{"compound": "K5NaNi5(P2O7)4", "space_group": "P-1", "method": "ML-r²SCAN+U", "shear modulus [GPa]": 34}
{"compound": "Zr31AlC32", "space_group": "Pm-3m", "method": "ML-PBEsol", "shear modulus [GPa]": 165}
{"compound": "Dy5Zr5Fe8Ir2", "space_group": "P63mc", "method": "ML-PBEsol", "shear modulus [GPa]": 44}
{"compound": "HgMn3F8", "space_group": "C222", "method": "ML-r²SCAN+U", "shear modulus [GPa]": 18}